README: all listed values are machine-learned estimates of what the stated method would give and should not be cited as calculations or measurements. Some random noise has been added.

Next is Sn occupying one Zn site in the first coordination shell of an extra O atom between lattice sites in wurtzite ZnO, where ML-HSE06 puts the pair binding strength (energy by which the neutral pair lies below its separate neutral constituents) at 2.5 eV.
Our ML-HSE06 estimate of the pair stabilization energy (energy saved by combining two neutral defects into a neutral complex) for a defect pair in anatase TiO2 with one vanadium atom in place of a host Ti atom next to Zr on the Ti sublattice is about 1.0 eV.
For a system consisting of a pair of adjacent defects in orthorhombic Si2N2O comprising interstitial Mn and the Ta interstitial, the ML-HSE06 pair stabilization energy (energy saved by combining two neutral defects into a neutral complex) is about 3.2 eV.
We report the ML-HSE06 complex binding energy (sum of the two neutral formation energies minus that of the neutral pair) for a complex of substitutional Nb on the Sr site and Sn substituting for Ti at nearest-neighbour separation in SrTiO3 as 0.2 eV.
The ML-HSE06 number for the neutral binding energy (referenced to the two isolated neutral defects, positive if pairing is favoured) of an added H atom on top of the layer immediately neighbouring the Se monovacancy in monolayer WSe2 is about 2.51 eV.
With exchange and correlation described by ML-HSE06, the binding energy (separated minus paired, all defects neutral) for the Sn_Si substitutional defect and the Mo interstitial in adjacent positions in the orthorhombic Si2N2O lattice is about 0.77 eV.
For the defect binding energy (pair and separate parts all uncharged, positive means bound) for a pair of adjacent defects in zinc-blende ZnS comprising substitutional Cu on the Zn site and the C interstitial, the ML-HSE06 value is 2.4 eV.
At the ML-HSE06 level, the complex binding energy (sum of the two neutral formation energies minus that of the neutral pair) for wurtzite GaN with interstitial Fe sitting right next to the Bi_N substitutional defect is about 1.0 eV.
The table lists the ML-HSE06 neutral-pair binding energy (positive when the pair is more stable than its separate neutral parts) for one P atom in place of a host Al atom and the Ba_Al substitutional defect in adjacent positions in the zinc-blende AlAs lattice as 1.9 eV.
